Neural-network predictions for real and hypothetical materials (not simulated directly)

[ML-r²SCAN] Ce2Si7 in Cmmm: estimated VBM–CBM gap = 0.00 eV
[ML-r²SCAN] LaMg2Pt3 in P6/mmm: estimated VBM–CBM gap = 0.00 eV
[ML-r²SCAN] Na6Ge2Bi6Te7Se9 in I-4: estimated VBM–CBM gap = 1.17 eV
[ML-r²SCAN] Hf6Fe4Co5Ir in P-3m1: estimated VBM–CBM gap = 0.00 eV
[ML-r²SCAN] Ca2MgPd4Zn3 in P-4m2: estimated VBM–CBM gap = 0.00 eV
[ML-r²SCAN] Mn2Co3Al2 in I4/mmm: estimated VBM–CBM gap = 0.00 eV
[ML-r²SCAN] BiRhIrO6 in I4/mmm: estimated VBM–CBM gap = 0.00 eV
[ML-r²SCAN] Mn5Ni2S12 in I41/amd: estimated VBM–CBM gap = 0.00 eV